Estimates for ideal, clean interfaces

hexagonal LiPd(101̄0)/cubic SrTl(110) stack by surrogate r2SCAN+rVV10 → separation work 2.46 J/m²